Approximate values: calculated results with some random noise added.

For an Au(001) coating on AlF3(01−12), the n-SBH expected from approximate r2SCAN+rVV10 with HSE06 band edges is 1.86 eV.
System: Ge migration by the vacancy mechanism in GaN (P63mc, wurtzite, on Ga's site, paired with a vacancy of Ga, charge -2); functional: approximate DFT (r2SCAN); barrier to migration along the (0 0 1) plane: 2.54 eV.
Approximate DFT (r2SCAN) | GaAs on Ge(001) with Si incorporated on Ge sites at the interface (0.78×10¹⁴/cm²) | interface segregation energy E_seg with respect to bulk Ge | -0.04 eV
With exchange and correlation described by approximate DFT (r2SCAN), the upper limit of the migration energy for three-dimensional diffusion for Ge interstitial migration in tetragonal tin(II) oxide (neutral charge state) is 1.80 eV.
At the approximate r2SCAN+rVV10 with HSE06 band edges level, the barrier height for electrons going from the substrate to the film for Ge2Sb2Te5(0001) on a BaF2(111) substrate is -3.97 eV.
The table lists the approximate hybrid DFT (HSE06) partitioning energy (bulk AlAs minus bulk GaAs) for Cd in place of Al or Ga at the interface of AlAs on GaAs(001) (1.56×10¹⁴ per cm²) as 0.16 eV.
Applied to Ag migration by the interstitial mechanism in GaN (P63mc, wurtzite, charge +1), approximate DFT (r2SCAN) gives the upper limit of the migration energy for three-dimensional diffusion as about 1.50 eV.
Property: (+1/0) donor level above the valence band; system: a substitutional Al impurity at the Si site adjacent to a substitutional La impurity at the Hf site in tetragonal hafnium(IV) silicate (#141) (remark: Al_Si–La_Hf can rearrange into a lower defect); approximate DFT (r2SCAN) value: about 0.47 eV.
Method: approximate DFT (r2SCAN); property: E_seg at the most stable site; structure: Al-doped hcp-Co at 800 K; value: -0.15 eV.
The short answer is that the approximate DFT (r2SCAN) free energy of grain boundary segregation for Sr solute in Al at 500 K is -1.76 eV.
We consider a substitutional N impurity at the O site adjacent to a substitutional Sb impurity at the Sn site in tetragonal rutile tin(IV) oxide (remark: N_O–Sb_Sn(+6) may not be converged; the host may rearrange around N_O–Sb_Sn(+6)), for which the approximate hybrid DFT (HSE06) metastable (+6/+5) transition level below the conduction band is about 2.28 eV.
For Ga for Si in plane 4 (site 2, with 2 Ge and 2 Si as neighbours) at a contact of amorphous Ni0.50(Si,Ge)0.50 on Si0.5Ge0.5, sample 1, the ΔE_seg (bulk reference) expected from approximate r2SCAN (VASP, relaxed) is -0.23 eV.
For interfacial As-site O in the Al0.25Ga0.75As/GaAs(001) heterostructure (0.78×10¹⁴/cm²), the E_seg (relative to bulk GaAs) at the approximate DFT (r2SCAN) level of theory is -0.52 eV.
For Sn replacing Ge or Si at the interface between Si0.5Ge0.5 and the Si(111) substrate (1.95×10¹⁴/cm²) (remark: the alloy is an ordered stand-in), the approximate hybrid DFT (HSE06) ΔE for impurity transfer (bulk Si → bulk Si0.5Ge0.5) is about -0.06 eV.
In this work, the binding energy (energy released on pairing) for Fermi level at the conduction band minimum for a substitutional F impurity at the O site adjacent to a substitutional La impurity at the Sr site in antiferrodistortive strontium titanium trioxide (remark: sensitive to the host's soft mode; the perfect host can distort, which the reference lacks) at the approximate hybrid DFT (HSE06) level is 0.07 eV.
In the approximate DFT (r2SCAN) description of a Σ5(310) boundary in iridium with B occupying interstice 1 and C occupying interstice 2, the segregation energy per point defect is -1.9 eV.
